| Formula | Symmetry | Case | Functional | Remark | Result |
|---|---|---|---|---|---|
| AgBTeSe | Cc | V_Se, in the growth that favours it most | ML-r2SCAN+rVV10 with HSE06 band edges | further charges may be stable | formation energy with Fermi level in mid gap 2.01 eV |
| PbZr0.75Sn0.25O3/LaScO3, (001) orientation, at the in-plane lattice constant of KTaO3 | - | - | an ML model of a dielectric-dependent hybrid + spin-orbit coupling | this method failed a lab check | electron barrier from the first layer into the second 2.44 eV |
| ZrZn2Ga3 (100) surface | Cmmm | - | ML-r2SCAN meta-GGA | - | surface energy 1.15 J/m² |
| La3RuSn2 | Pnma | - | ML-DFT (PBEsol) | - | bulk modulus 55 GPa |
| Mg2NbNi3Sb3 | Cc | - | ML-r2SCAN+rVV10 | - | shear modulus 70 GPa |
| KSbO3/LaScO3 on SrHfO3(001) | - | - | an ML model of a dielectric-dependent hybrid + spin-orbit coupling | this method failed a lab check | hole barrier from the first layer into the second -0.13 eV |
| P42/mnm FeF2(001) on Fd-3m Si(100) | - | - | ML-r2SCAN+rVV10 | this method failed a lab check | work of separation 1.56 J/m² |
| SrMg6O8 (111) surface | Fm-3m | - | an ML model of the study of adsorption in HSE06 (starting from r2SCAN's structures) | - | adsorption energy of H by HSE06 -2.27 eV |
| NbO(AsO4) | P4/nmm | oxygen vacancy migration, ion charge: -2, path: the easiest | ML-r2SCAN on a learned potential's paths | - | migration barrier 0.85 eV |
| cubic Si (100) on top of orthorhombic CaZrO3 (010) | - | - | ML-r2SCAN+rVV10 with HSE06 band edges | - | valence offset (film less substrate) 3.73 eV |
| ZnGaSiSb3 | I-42d | - | ML-r2SCAN+rVV10 | - | shear modulus 34.7 GPa |
| C | P63/mmc | dilute Ir solute | ML-r2SCAN+rVV10 | - | heat of solution from its element 5.61 eV |
| Tb3Cr12Ni6B8 | I4/mmm | - | ML-r2SCAN meta-GGA | 4f levels left out | estimated band gap 0.00 eV |
| W2GeSe6 | P-6m2 | Se on W's site | ML-r2SCAN+rVV10 with HSE06 band edges | further charges may be stable | transition level above valence band (0/-1) 0.73 eV |
| Zr2FeAs (10-1) surface | P2_1/m | - | ML-r2SCAN meta-GGA | - | work function 3.38 eV |
| 1L-BiOI on an Ag (100) electrode | - | - | ML-r2SCAN+rVV10 | - | unrelaxed work of separation 0.50 J/m² |
| Ba5ZnF8 | I-4 | - | ML-HSE06 hybrid DFT | - | estimated band gap 1.10 eV |
| Lu5Al2C3 | R-3m | (01-18) surface | ML-r2SCAN meta-GGA | - | surface energy 1.31 J/m² |
| a-ZrO2 with a SnSi3 metal gate | - | - | ML-r2SCAN meta-GGA | a learned potential made the glass | unrelaxed work of separation 1.51 J/m² |
| tetragonal VNi3 (001)/hexagonal AuSn (10-11) interface | - | - | ML-r2SCAN+rVV10 | this method failed a lab check | work of separation 3.31 J/m² |
| InGaSb (37.5% In)/InAsSb (43.75% Sb), (001) orientation, at the in-plane lattice constant of GaSb | - | - | ML-HSE06 + spin-orbit coupling | this method failed a lab check | electron barrier from the first layer into the second -0.56 eV |
| 1L-SnS on a PdTe2 electrode | - | - | ML-r2SCAN+rVV10 with HSE06 band edges | this method failed a lab check | electron barrier 1.31 eV |
| Ga2SiO5 (100) surface | P-1 | from the bulk band edges | ML-r2SCAN meta-GGA | - | ionization energy 8.43 eV |
| a-Co55Sn20B15Si10 | - | - | ML-r2SCAN meta-GGA | a learned potential made the glass | density 7.91 g/cm³ |
| CuAsP | P21/c | - | ML-r2SCAN meta-GGA | - | electron effective mass 0.40 electron masses |
| non-crystalline Ca0.49Al0.45La0.06O0.5N0.5 | - | - | ML-r2SCAN+rVV10 | a learned potential made the glass | Young's modulus 105 GPa |
| K2IrC2 | P-3m1 | - | ML-r2SCAN meta-GGA | - | bulk modulus 44.1 GPa |
| Ba2P7I | P21/m | (100) surface, from the bulk band edges | ML-r2SCAN+rVV10 | - | ionization energy 4.79 eV |
| LiGa2AsTe2 | Cc | - | ML-HSE06+D3 | - | formation energy -0.58 eV per atom |
| Pd3GeBi2 | Cmc21 | - | ML-r2SCAN meta-GGA | - | plasma frequency 3.56 eV |
| non-crystalline MgO-SiO2 (molar ratio 71:29) | - | - | ML-r2SCAN+rVV10 | a learned potential made the glass | density 2.90 g/cm³ |
| Ac2MnCo5Ni9Ge4 | Cmmm | - | ML-r2SCAN meta-GGA | - | bulk modulus 141 GPa |